Estimated by a model fitted to DFT

an Im-3m Mo(110)/Pna21 ZnSiN2(120) stack was studied in ML-predicted r²SCAN+rVV10 (remark: this method failed a lab check: work of separation), where its interface separation energy equals 3.32 J m-2.
a Fm-3m CoSi2(111)/Pm-3m YPd3(111) stack was studied in ML-predicted r²SCAN+rVV10, where its interface separation energy equals 3.09 J m-2.